# Neural-network predictions for known or invented materials (not calculations)

A Mg atom occupying a La lattice site (Mg_La) in La4Si2O7Se3 (I4_1/amd, tetragonal) was studied in ML-r²SCAN with HSE06 band edges (remark: further charges may be stable), where its acceptor ionization energy (0/1-) equals 0.54 eV.
S on Mo's site in MoSeS (P-3m1) was studied in ML-r²SCAN+rVV10 with HSE06 band edges (remark: further charges may be stable), where its acceptor ionization energy (0/1-) equals 0.68 eV.
An O atom occupying a F lattice site (O_F) in cubic KY3F10 was studied in ML-HSE06 (remark: further charges may be stable), where its acceptor ionization energy (0/1-) equals 3.58 eV.
Within ML-r²SCAN+rVV10 with HSE06 band edges, Sr vacancy in SrYAgTe3 (Pnma) (remark: further charges may be stable) is found to have an acceptor ionization energy (0/1-) of 0.03 eV.
Within ML-HSE06, Co on Mg's site in MgS (F-43m) (remark: further charges may be stable) is found to have an acceptor ionization energy (0/1-) of 3.74 eV.
Within ML-r²SCAN with HSE06 band edges, Ge on the K site (Ge_K) in KGe3P3 (Pmc2_1, orthorhombic) (remark: further charges may be stable) is found to have an acceptor ionization energy (0/1-) of 1.08 eV.
Within ML-HSE06, a Sb atom occupying a Se lattice site (Sb_Se) in CsSnSe3 (P-1, triclinic) (remark: further charges may be stable) is found to have an acceptor ionization energy (0/1-) of 1.49 eV.
A Cr atom occupying a Nb lattice site (Cr_Nb) in Sr2InNbO6 (P2_1/c, monoclinic) was studied in ML-r²SCAN with HSE06 band edges (remark: further charges may be stable), where its acceptor ionization energy (0/1-) equals 2.08 eV.
A native P interstitial (P_i) in tricadmium diphosphide (Cd3P2) (Ia-3, cubic) was studied in ML-DD-RSH-CAM (remark: further charges may be stable), where its acceptor ionization energy (0/1-) equals 0.75 eV.
Within ML-HSE06, a C atom occupying an O lattice site (C_O) in lanthanum(III) oxide (La2O3) (Ia-3, cubic) (remark: further charges may be stable) is found to have an acceptor ionization energy (0/1-) of 3.13 eV.
A N atom occupying an O lattice site (N_O) in CaBi6O4(AsO4)4 (P-1, triclinic) was studied in ML-HSE06 (remark: further charges may be stable), where its acceptor ionization energy (0/1-) equals 1.45 eV.
Within ML-HSE06, F vacancy in Ra3Al2F12 (Pnnm) (remark: further charges may be stable) is found to have an acceptor ionization energy (0/1-) of 8.36 eV.
Within ML-r²SCAN with HSE06 band edges, a N atom occupying an O lattice site (N_O) in Sr3Al3Ge2SbO14 (P321, trigonal) (remark: further charges may be stable) is found to have an acceptor ionization energy (0/1-) of 2.68 eV.
A Se atom occupying a Br lattice site (Se_Br) in DyIn2O4Br (Pbcn, orthorhombic) was studied in ML-HSE06 (remark: further charges may be stable; 4f levels left out), where its acceptor ionization energy (0/1-) equals 1.68 eV.
A Mn atom occupying a Cu lattice site (Mn_Cu) in Cu2WO4 (P2/c, monoclinic) was studied in ML-HSE06 (remark: further charges may be stable), where its acceptor ionization energy (0/1-) equals 2.22 eV.
A P atom occupying a vanadium lattice site (P_V) in Zn4V2O9 (P2_1, monoclinic) was studied in ML-HSE06 (remark: further charges may be stable), where its acceptor ionization energy (0/1-) equals 1.76 eV.